Estimated by a model fitted to DFT

With ML-HSE06, we obtain for the (W(Si) + Sb(Si)) complex in diamond cubic silicon (space group No. 227) an association energy (neutral pair from neutral constituents, positive = bound) of 0.5 eV. Calculations on the (F(i) + Cr(i)) complex in α-gallium nitride with surrogate HSE06 (remark: shallow levels aren't counted) yield a charge-state transition level (+/2+) referenced to the VBM of 0.8 eV. With ML-HSE06, we obtain for the (Cl(i) + W(Be)) complex in wurtzite beryllium oxide (remark: shallow levels aren't counted) a charge-state transition level (3+/4+) referenced to the VBM of 1.16 eV. With surrogate HSE06, we obtain for the (N(i) + Sr(Zr)) complex in monoclinic zirconia (remark: shallow levels aren't counted) a charge-state transition level (4-/3-) referenced to the VBM of 4.09 eV. Calculations on the (Zn(Al) + F(O)) complex in theta-alumina with ML-estimated HSE06 yield an association energy (EF at the CBM, positive = bound) of 0.59 eV. Calculations on S migration by the vacancy mechanism in SiC (space group P63mc) (4H, on C's site, paired with a vacancy of C, charge -2) with ML-estimated r2SCAN yield a migration barrier of 4.02 eV. Calculations on the (C(i) + V(Mg)) complex in rock-salt magnesium oxide with ML-estimated HSE06 yield an association energy (EF at the CBM, positive = bound) of -1.16 eV. With surrogate HSE06, we obtain for Ti on Hf's site next to interstitial Hf in monoclinic HfO2 (space group P21/c) (remark: shallow levels aren't counted) a charge-state transition level (2+/3+) referenced to the VBM of 3.13 eV.